La2ZnHfO6 (R-3) was studied in ML-r2SCAN shifted to the HSE06 gap, where its birefringence in the long-wavelength limit equals 0.071.
Ca3Zn2Ge2C2O13 (C2/c) was studied in ML-r2SCAN shifted to the HSE06 gap, where its birefringence in the long-wavelength limit equals 0.058.
CaGa2Sb2O7 (R32) was studied in ML-r2SCAN shifted to the HSE06 gap, where its birefringence in the long-wavelength limit equals 0.100.
Li2PbP2O7 (P-1) was studied in ML-r2SCAN shifted to the HSE06 gap, where its birefringence in the long-wavelength limit equals 0.0237.
CsTi8Po2Br8Cl13 (C2/c) was studied in ML-r2SCAN+U+rVV10 shifted to the HSE06 gap, where its birefringence in the long-wavelength limit equals 0.185.
Within ML-r2SCAN+rVV10 shifted to the HSE06 gap, K2HfS3 (C2/c) is found to have a birefringence in the long-wavelength limit of 0.157.
Within ML-r2SCAN+rVV10 shifted to the HSE06 gap, C6H11As3O6 (P-1) is found to have a birefringence in the long-wavelength limit of 0.060.
BaSr4Ni2TeH12O15 (R3) was studied in ML-r2SCAN shifted to the HSE06 gap, where its birefringence in the long-wavelength limit equals 0.0069.
Within ML-r2SCAN shifted to the HSE06 gap, Pr7AlNb8O32 (I4/mcm) is found to have a birefringence in the long-wavelength limit of 0.041.
Within ML-r2SCAN shifted to the HSE06 gap, HgZn(SeHfN)4 (I-4) is found to have a birefringence in the long-wavelength limit of 0.066.
Within ML-r2SCAN shifted to the HSE06 gap, Dy4O4(BO3)F (P21/c) is found to have a birefringence in the long-wavelength limit of 0.033.
AgSe2Br (P2221) was studied in ML-r2SCAN+rVV10 shifted to the HSE06 gap, where its birefringence in the long-wavelength limit equals 0.48.
Rb2Ag2GeSe4 (Fddd) was studied in ML-r2SCAN+rVV10 shifted to the HSE06 gap, where its birefringence in the long-wavelength limit equals 0.090.
Within ML-r2SCAN shifted to the HSE06 gap, Al2PuO4 (C2/m) is found to have a birefringence in the long-wavelength limit of 0.60.
KZrF5 (P21/c) was studied in ML-r2SCAN shifted to the HSE06 gap, where its birefringence in the long-wavelength limit equals 0.0262.
Within ML-r2SCAN shifted to the HSE06 gap, Ba2Pt(OH)6 (P21/c) is found to have a birefringence in the long-wavelength limit of 0.0252.
Within ML-r2SCAN+U+rVV10 shifted to the HSE06 gap, CsCaMnCl5 (C2/c) is found to have a birefringence in the long-wavelength limit of 0.0179.
P8H10FNO4 (C2) was studied in ML-r2SCAN+rVV10 shifted to the HSE06 gap, where its birefringence in the long-wavelength limit equals 0.098.
C14H18BrF2NO3 (P21) was studied in ML-r2SCAN+rVV10 shifted to the HSE06 gap, where its birefringence in the long-wavelength limit equals 0.113.
NH4CaCl3 (R3) was studied in ML-r2SCAN shifted to the HSE06 gap, where its birefringence in the long-wavelength limit equals 0.0107.
C12H8Cl2CoN4 (Pnnm) was studied in ML-r2SCAN+rVV10 shifted to the HSE06 gap, where its birefringence in the long-wavelength limit equals 0.268.
Si11H12N2OS (P-1) was studied in ML-r2SCAN+rVV10 shifted to the HSE06 gap, where its birefringence in the long-wavelength limit equals 0.181.
Te19H13N5O2 (Cc) was studied in ML-r2SCAN+rVV10 shifted to the HSE06 gap, where its birefringence in the long-wavelength limit equals 0.52.
Within ML-r2SCAN+rVV10 shifted to the HSE06 gap, CsNaAcCl5 (C2/c) is found to have a birefringence in the long-wavelength limit of 0.0202.